ZrNb2N(001) in #129 by an ML model of the study of adsorption in HSE06+D4 (starting from r2SCAN's structures) → ΔE_ads of H (HSE06-D4) 0.2 eV
B-terminated ReB2(0001) (rhenium diboride type) covered by Pd(001) by ML-r2SCAN+rVV10 (remark: this method failed a lab check) → W_sep 3.5 J/m^2
BaTa4O6 in #123 by ML-r²SCAN → average linear thermal expansion coefficient at 300 K 6 ppm/°C
cubic NaF(100)/orthorhombic PtGe(001) by ML-r2SCAN+rVV10 (remark: this method failed a lab check) → W_sep 0.4 J/m^2
amorphous As82Y18 oxynitride with 9% N by ML-r²SCAN (remark: a learned potential made the glass) → ΔEf -2.0 eV/atom
Sr24Ca7PdO32 in #160 by ML-r²SCAN → compression modulus 92 GPa
TiN(001) on CuAlO2(01−12) (delafossite structure) by ML-r2SCAN+rVV10 (remark: this method failed a lab check) → W_sep 1.1 J/m^2
La0.53Al0.47O1.5 glass by ML-r2SCAN with HSE06's shift (remark: a learned potential made the glass; this method failed a lab check) → estimated optical band gap (Tauc) 5.6 eV
Ba15HfZr4Ti12O48(10-1) in #1 by ML-r²SCAN → ionisation energy 2.6 eV
Ca6Au5Sn in #71 by ML-r²SCAN → estimated band gap 0.0 eV
β-(AlxGa1−x)2O3 (x = 0.25)–β-AlInxGa1−xO3 (x = 0.5) heterointerface, (001) orientation, at the in-plane lattice constant of β-Al0.5In0.25Ga1.25O3 by an ML model of a dielectric-dependent hybrid with spin–orbit coupling (remark: this method failed a lab check) → band offset CBM(β-AlIn0.5Ga0.5O3) − CBM(β-Al0.5Ga1.5O3) -0.2 eV
NaDyTe2 in #166, native sodium interstitial by ML-HSE (remark: further charges may be stable; 4f levels left out) → E(+1/0) - E_VBM 1.8 eV